Approximate values from a learned model for known or invented materials (not calculations):

ML-r2SCAN run on FNa2O2Y [P-3m1, #164], neutral missing oxygen atom (VO), O-rich finished: net magnetic moment change Δμ = 0.0 Bohr magnetons
ML-r2SCAN run on Ba3MnNb2O9 [P-3m1, #164], neutral missing manganese atom (VMn), Mn-rich finished: net magnetic moment change Δμ = 4.0 Bohr magnetons
ML-r2SCAN run on Ca2In9Ru3 [Cmcm, #63], neutral missing ruthenium atom (VRu), Ru-rich finished: net magnetic moment change Δμ = 0.0 Bohr magnetons
ML-r2SCAN run on C4La4Si [P6_3mc, #186], neutral missing carbon atom (VC), C-rich finished: net magnetic moment change Δμ = 0.0 Bohr magnetons
ML-r2SCAN run on CaGaN4PSr [C2/c, #15], neutral missing gallium atom (VGa), Ga-rich finished: net magnetic moment change Δμ = 1.3 Bohr magnetons
ML-r2SCAN+U run on Gd2HfNiO6 [P2_1/c, #14], neutral missing oxygen atom (VO), O-rich finished: net magnetic moment change Δμ = 0.0 Bohr magnetons
ML-r2SCAN+U run on Eu2MgO4 [I4_1/a, #88], neutral missing europium atom (VEu), Eu-rich finished: net magnetic moment change Δμ = -4.8 Bohr magnetons
ML-r2SCAN run on V3Co2SbPt7 [P3], neutral Pt vacancy, Pt-rich finished: net magnetic moment change Δμ = 0.1 Bohr magnetons
ML-r2SCAN run on γ-Ca2GeO4, neutral missing calcium atom (VCa), Ca-rich finished: net magnetic moment change Δμ = 1.9 Bohr magnetons
ML-r2SCAN run on AgCuIn5Sc [P6_3/mmc, #194], neutral missing silver atom (VAg), Ag-rich finished: net magnetic moment change Δμ = 0.0 Bohr magnetons
ML-r2SCAN run on Ag3BSe6Tl2 [I-4, #82], neutral missing thallium atom (VTl), Tl-rich finished: net magnetic moment change Δμ = 0.1 Bohr magnetons
ML-r2SCAN run on Ga2O7Pb2 [Fd-3m, #227], neutral missing oxygen atom (VO), O-rich finished: net magnetic moment change Δμ = 0.0 Bohr magnetons
ML-r2SCAN run on CeNiAs [P-6m2], neutral Ni vacancy, Ni-rich finished: net magnetic moment change Δμ = 0.0 Bohr magnetons
ML-r2SCAN+U run on CoO10Ti2V2 [P2_1/c, #14], neutral missing vanadium atom (Va_V), V-rich finished: net magnetic moment change Δμ = -0.4 Bohr magnetons
ML-r2SCAN run on AlZn2 [Pnma, #62], neutral missing zinc atom (VZn), Zn-rich finished: net magnetic moment change Δμ = 0.0 Bohr magnetons
ML-r2SCAN run on CEr3Se2 [I-4, #82], neutral missing selenium atom (VSe), Se-rich (remark: 4f moments left out) finished: net magnetic moment change Δμ = 0.0 Bohr magnetons
ML-r2SCAN run on NV2Zn [P6_3/mmc, #194], neutral missing zinc atom (Va_Zn), Zn-rich finished: net magnetic moment change Δμ = 0.0 Bohr magnetons
ML-r2SCAN+U run on MgO10Si4Sr [P4/ncc, #130], neutral missing oxygen atom (VO), O-rich finished: net magnetic moment change Δμ = 0.0 Bohr magnetons
ML-r2SCAN+rVV10 run on CdSe2Zn [I-42d, #122], neutral missing zinc atom (VZn), Zn-rich finished: net magnetic moment change Δμ = 0.0 Bohr magnetons
ML-r2SCAN+rVV10 run on BaRbSe3Y [C2/m, #12], neutral missing yttrium atom (VY), Y-rich finished: net magnetic moment change Δμ = 1.0 Bohr magnetons
ML-r2SCAN run on LaO6Y3 [Cmc2_1, #36], neutral missing oxygen atom (VO), O-rich finished: net magnetic moment change Δμ = 0.0 Bohr magnetons
ML-r2SCAN run on Ta3Zn [Pm-3n], neutral Ta vacancy, Ta-rich finished: net magnetic moment change Δμ = 0.0 Bohr magnetons
ML-r2SCAN+U run on CMn2O4 [Pnma, #62], neutral missing oxygen atom (VO), O-rich finished: net magnetic moment change Δμ = 0.0 Bohr magnetons
ML-r2SCAN run on Mn3Sn [I-4], neutral Mn vacancy, Mn-rich finished: net magnetic moment change Δμ = 3.8 Bohr magnetons
ML-r2SCAN+U run on AlCa2O6V [C2/m, #12], neutral missing oxygen atom (Va_O), O-rich finished: net magnetic moment change Δμ = 2.0 Bohr magnetons
ML-r2SCAN run on Ge2LaPd2 [I4/mmm, #139], neutral missing germanium atom (VGe), Ge-rich finished: net magnetic moment change Δμ = 0.0 Bohr magnetons
ML-r2SCAN run on BiO4Se [C2, #5], neutral missing oxygen atom (VO), O-rich finished: net magnetic moment change Δμ = 0.0 Bohr magnetons
ML-r2SCAN run on Gd2Pt2O7 [Fd-3m], neutral O vacancy, O-rich finished: net magnetic moment change Δμ = 0.0 Bohr magnetons
ML-r2SCAN run on AlLa2O2 [I4/mmm, #139], neutral missing oxygen atom (VO), O-rich finished: net magnetic moment change Δμ = 0.0 Bohr magnetons
ML-r2SCAN run on C8H8DyNO9 [P-1, #2], neutral missing nitrogen atom (VN), N-rich (remark: 4f moments left out) finished: net magnetic moment change Δμ = 1.1 Bohr magnetons
ML-r2SCAN run on GaGeNi2 [P2_1/m, #11], neutral missing gallium atom (VGa), Ga-rich finished: net magnetic moment change Δμ = 0.0 Bohr magnetons
ML-r2SCAN run on BaNb6O16 [Amm2, #38], neutral missing oxygen atom (VO), O-rich finished: net magnetic moment change Δμ = 0.0 Bohr magnetons